Output of a DFT surrogate for known or invented materials (not calculations)

the interface between aluminum(001) and orthorhombic perovskite-type sodium tantalate (010) was studied in ML-r²SCAN+rVV10 (remark: this method failed a lab check), where its interfacial work of separation equals 0.66 J m⁻².
Within ML-r²SCAN+rVV10, Al3Sc(111) on C(111) (diamond structure) (remark: this method failed a lab check) is found to have an interfacial work of separation of 1.29 J m⁻².
the interface between rhodium(001) and Al-terminated 211 MAX-type Nb$_2$AlC(0001) was studied in ML-r²SCAN+rVV10 (remark: this method failed a lab check), where its interfacial work of separation equals 5.45 J m⁻².
Within ML-r²SCAN+rVV10, the interface between silver(111) and scheelite-type barium tungstate (101) (remark: this method failed a lab check) is found to have an interfacial work of separation of 0.42 J m⁻².